Q: What does ML-HSE06 + spin-orbit coupling give for the Al0.3125Ga0.6875Sb/Zn0.8125Mg0.1875Te heterojunction, (001) orientation, at the in-plane lattice constant of AlSb (remark: this method failed a lab check)?
A: The electron barrier from the first layer into the second is 0.38 eV.

Task: estimate the ML-HSE06 + spin-orbit coupling result for the AlAs0.125P0.8125Sb0.0625/Si0.28125Ge0.71875 heterojunction, (001) orientation, at the in-plane lattice constant of ZnS0.3125Se0.6875 (remark: this method failed a lab check).
Answer: electron barrier from the first layer into the second 0.37 eV